Machine-learning estimates, not calculations

MgO (No. 225), F–In complex (F_i–In_Mg); ML-DFT-HSE06; complex binding energy for In_Mg (q = 0) + F_i (q = -1) → (In_Mg–F_i) (q = -1) (positive if bound) 0.3 eV
3C-SiC, Mg–Be complex (Mg_Si–Be_C); ML-estimated DFT-HSE06; complex binding energy for Be_C (q = 0) + Mg_Si (q = 0) → (Be_C–Mg_Si) (q = 0) (positive if bound) 2.15 eV
beta-Si3N4, Mn–Mg complex (Mn_i–Mg_Si); ML-estimated DFT-HSE06; complex binding energy for Mg_Si (q = -2) + Mn_i (q = 0) → (Mg_Si–Mn_i) (q = -2) (positive if bound) 0.45 eV
diamond cubic Si (Fd-3m), Pt on Si's site next to interstitial Fe; surrogate DFT-HSE06; complex binding energy for neutral pair from neutral constituents (positive if bound) 0.99 eV